Surrogate-model predictions

Calculations on the silver–carbon complex (AgGe–CO) in rutile germanium dioxide (P4_2/mnm, No. 136) with surrogate HSE yield an E_bind (positive if bound) for (Ag_Ge–C_O) (q = +3) formed from Ag_Ge (q = -1) + C_O (q = +4) of 5.32 eV. With ML-estimated HSE, we obtain for Fe on Si's site next to Ga on Si's site in HfSiO4 (I41/amd) an E_bind (positive if bound) for (Fe_Si–Ga_Si) (q = -3) formed from Fe_Si (q = -2) + Ga_Si (q = -1) of -0.67 eV. With ML-predicted HSE, we obtain for the lanthanum–copper complex (La_Zn–Cu_i) in zinc-blende ZnS (F-43m, No. 216) an E_bind (positive if bound) for neutral pair from neutral constituents of 1.42 eV. With ML-predicted HSE, we obtain for the vacancy–iron complex (V_Ge–Fe_i) in Ge (germanium) an E_bind (positive if bound) for (V_Ge–Fe_i) (q = -1) formed from V_Ge (q = -2) + Fe_i (q = +1) of 1.79 eV. With ML-estimated HSE, we obtain for the arsenic–niobium complex (AsIn–NbIn) in InP (indium phosphide) an E_bind (positive if bound) for neutral pair from neutral constituents of 0.32 eV. With ML-estimated HSE, we obtain for the germanium–phosphorus complex (GeSn–PSn) in rutile tin dioxide (P4_2/mnm, No. 136) an E_bind (positive if bound) for (Ge_Sn–P_Sn) (q = +2) formed from Ge_Sn (q = +1) + P_Sn (q = +1) of 0.16 eV. Calculations on the gold–tin complex (AuSi–SnSi) in Si (silicon) with ML-estimated HSE yield an E_bind (positive if bound) for (Au_Si–Sn_Si) (q = +1) formed from Au_Si (q = +1) + Sn_Si (q = 0) of 0.29 eV. Calculations on the lutetium–strontium complex (LuZr–SrZr) in m-zirconia with surrogate HSE yield an E_bind (positive if bound) for neutral pair from neutral constituents of 0.79 eV. With ML-estimated HSE, we obtain for the arsenic–hydrogen complex (As_Mg–H_i) in MgO (magnesium oxide) an E_bind (positive if bound) for (As_Mg–H_i) (q = 0) formed from As_Mg (q = +1) + H_i (q = -1) of 2.47 eV. With surrogate HSE, we obtain for the indium–zirconium complex (InAl–ZrAl) in AlN (aluminum nitride) an E_bind (positive if bound) for neutral pair from neutral constituents of 0.08 eV. With estimated HSE, we obtain for the barium–copper complex (Ba_Si–Cu_i) in quartz (silica) (P3_221, No. 154) an E_bind (positive if bound) for (Ba_Si–Cu_i) (q = +1) formed from Ba_Si (q = 0) + Cu_i (q = +1) of 2.67 eV. With ML-estimated HSE, we obtain for the beryllium–oxygen complex (Be_Hf–O_i) in ordered Hf0.5Zr0.5O2 (Pc, No. 7) (an ordered alloy) an E_bind (positive if bound) for (Be_Hf–O_i) (q = -2) formed from Be_Hf (q = -2) + O_i (q = 0) of 0.91 eV. Calculations on the gallium–lithium complex (Ga_i–Li_i) in GaN (gallium nitride) with ML-estimated HSE yield an E_bind (positive if bound) for (Ga_i–Li_i) (q = +4) formed from Ga_i (q = +3) + Li_i (q = +1) of -1.02 eV. Calculations on the zirconium–iron complex (Zr_Hf–Fe_i) in m-hafnium oxide with surrogate HSE yield an E_bind (positive if bound) for (Zr_Hf–Fe_i) (q = -2) formed from Zr_Hf (q = 0) + Fe_i (q = -2) of 0.28 eV. With ML-predicted HSE, we obtain for the iron–nitrogen complex (Fe_Cu–N_i) in cuprite cuprous oxide an E_bind (positive if bound) for EF at the VBM of 0.1 eV. With ML-estimated HSE, we obtain for the magnesium–yttrium complex (MgZn–YZn) in ZnO (zinc oxide) an E_bind (positive if bound) for neutral pair from neutral constituents of 0.01 eV. With ML-predicted HSE, we obtain for the vacancy–carbon complex (V_Al–C_i) in corundum (alumina) an E_bind (positive if bound) for (V_Al–C_i) (q = +3) formed from V_Al (q = -1) + C_i (q = +4) of 5.38 eV. Calculations on the carbon–yttrium complex (CO–YIn) in bixbyite indium oxide (Ia-3, No. 206) with ML-estimated HSE yield an E_bind (positive if bound) for EF at midgap of -0.03 eV. With ML-estimated HSE, we obtain for the barium–sodium complex (BaGa–NaGa) in β-gallium oxide an E_bind (positive if bound) for (Ba_Ga–Na_Ga) (q = -1) formed from Ba_Ga (q = 0) + Na_Ga (q = -1) of 1.12 eV. With estimated HSE, we obtain for the vacancy–fluorine complex (V_B–F_i) in h-boron nitride an E_bind (positive if bound) for EF at the CBM of -0.79 eV. Calculations on the indium–manganese complex (InAl–MnAl) in AlAs (aluminum arsenide) with ML-HSE yield an E_bind (positive if bound) for EF at the CBM of 0.04 eV. With surrogate HSE, we obtain for Sn on C's site next to Te on C's site in C (Fd-3m) an E_bind (positive if bound) for EF at midgap of -1.9 eV. With surrogate HSE, we obtain for the lutetium–sulfur complex (LuLa–SO) in rhombohedral lanthanum aluminate (R-3c, No. 167) an E_bind (positive if bound) for (Lu_La–S_O) (q = 0) formed from Lu_La (q = 0) + S_O (q = 0) of 0.21 eV. With ML-HSE, we obtain for Be on C's site next to F on C's site in 4H-SiC (P63mc) an E_bind (positive if bound) for EF at the VBM of 0.85 eV. With ML-HSE, we obtain for the lithium–phosphorus complex (Li_i–P_i) in GaP (gallium phosphide) an E_bind (positive if bound) for neutral pair from neutral constituents of 1.93 eV. With ML-estimated HSE, we obtain for the fluorine–hydrogen complex (F_i–H_i) in GaSb (gallium antimonide) an E_bind (positive if bound) for neutral pair from neutral constituents of 1.44 eV. With ML-estimated HSE, we obtain for the selenium–strontium complex (SeAs–SrGa) in GaAs (gallium arsenide) an E_bind (positive if bound) for neutral pair from neutral constituents of 1.94 eV. Calculations on the lanthanum–copper complex (La_Si–Cu_i) in Si2N2O (disilicon dinitride oxide) (Cmc2_1, No. 36) with surrogate HSE yield an E_bind (positive if bound) for neutral pair from neutral constituents of 4.85 eV. Calculations on the tin–vacancy complex (SnSi–VSi) in β-silicon nitride with ML-predicted HSE yield an E_bind (positive if bound) for (Sn_Si–V_Si) (q = -4) formed from Sn_Si (q = 0) + V_Si (q = -4) of 0.65 eV. Calculations on S on Se's site next to a vacancy of W in 2H-WSe2 (P63/mmc) with surrogate HSE yield an E_bind (positive if bound) for neutral pair from neutral constituents of 0.35 eV. With surrogate HSE, we obtain for the tantalum–tungsten complex (TaMo–WMo) in 2H-molybdenum disulfide (P6_3/mmc, No. 194) an E_bind (positive if bound) for EF at the VBM of -0.13 eV.